crystal  space group  system  functional  remark  formation energy with Fermi level in mid gap [eV]
Ag₂GaInTe₄  I4̄, #82  hydrogen in an interstitial position (Hᵢ), at the allowed chemical potentials that minimize its formation energy  ML-r2SCAN+rVV10 with HSE06 band edges  further charges may be stable  1.77
K2AgSbS4  Pnn2  interstitial H, in the growth that favours it most  ML-r2SCAN+rVV10 with HSE06 band edges  further charges may be stable  1.37